Output of a DFT surrogate for real and hypothetical materials

## Au2PS (space group R3m)
ML-DFT-r2SCAN results
volume-normalized absorption cross section of a small nanosphere in water (700–1350 nm): 8.5 μm²/μm³

## SrY4Cu5 (space group P4/mmm)
ML-DFT-r2SCAN results
reflectance at a wavelength of 450 nm: 35 %

## lead chromium fluoride (Pb2CrF6) (space group P4_2/mnm)
ML-r²SCAN+U shifted to the HSE06 gap results
Δn(589 nm): 0.021

## Tb2B4C (space group I-42d)
ML-DFT-r2SCAN results
remark: probably metallic, and in good metals electrons carry most of the heat
amorphous limit of the lattice thermal conductivity: 1.5 W/(m K)

## La3Hf6Mn2Mo3N13 (space group Immm)
ML-DFT-r2SCAN results
energetic preference for ferromagnetism over the lowest-lying alternative ordering: -115 meV per magnetic atom

## Li2Sc2NiSn2Pd (space group F-43m)
ML-DFT-r2SCAN results
predicted band-gap energy (incl. SOC): 0.2 eV

## Au2PdAg intermetallic (space group Fmmm)
ML-DFT-r2SCAN results
interband contribution to ε2 at 0.75 eV: 17

## Ce(001) bonded to C-terminated ζ-Fe2N-structured W2C(110)
ML-r²SCAN+rVV10 results
remark: this method failed a lab check
work of adhesion (capped at twice the metal surface energy): 2.9 J m⁻²

## V2GeTe4 (space group I-42m), T = 300 K
ML-r²SCAN+rVV10 results
thermal-conductivity-weighted median phonon group velocity: 1.9 km/s

## TeCu2InSn (space group P4/nmm)
ML-DFT-r2SCAN results
interband contribution to ε2 at 0.5 eV: 51

## Ti3Bi3Se2S6O2 (space group P2_1)
ML-r²SCAN + spin-orbit coupling results
spin splitting of the valence band: 3.5 meV

## titanium platinum silicide (Ti3Pt4Si4) (space group Immm)
ML-DFT-r2SCAN results
Debye temp.: 379 K

## BaAg2SiSeS3 (space group P1), K on Ba's site, in the growth that favours it most
ML-r²SCAN+rVV10 with HSE06 band edges results
remark: further charges may be stable
ΔEf(q = -1) with the Fermi energy at the VBM: 0.1 eV

## Pd4Si (space group P4/nbm)
ML-DFT-r2SCAN results
unscreened Drude plasma energy: 5.2 eV

## HfSc9Ni2Bi2 intermetallic (space group C2/m)
ML-DFT-r2SCAN results
resistivity × MFP, worst axis: 57 ×10⁻¹⁶ Ω m²

## ordered Mg0.25Hg0.75Te (space group Amm2), (001) face, from the bulk band edges
ML-DFT-HSE06 results
electron affinity χ: 4.7 eV

## Si3Ir2O10 (space group C2/c)
ML-r²SCAN shifted to the HSE06 gap results
Abbe coefficient: 10

## ordered Cd0.25Mg0.75Te (space group P-43m)
ML-r²SCAN+rVV10 results
ZPVE: 27 meV per atom

## lead(II) oxide (space group P4/nmm)
ML-r²SCAN and r²SCAN+rVV10 results
ε0 − ε∞: 9

## potassium manganese oxide (KMn16O32) (space group Pm)
ML-r²SCAN+U results
largest atom-resolved magnetic moment: 3.0 Bohr magnetons

## AcZn4Te2IrSe5 (space group R3)
ML-DFT-r2SCAN results
elastic stiffness constant C44: 27 GPa

## Sr3H2As4O14 (space group C2/c)
ML-DFT-r2SCAN results
valence-band separation Ev1 − Ev2: 0.00 eV

## InSiSe3 (space group P-31m)
ML-r²SCAN+rVV10 results
average phonon wavenumber: 181 cm^-1

## TaLi6Pd intermetallic (space group P4/mmm)
ML-DFT-r2SCAN results
reflectance at the dip minimum: 54 %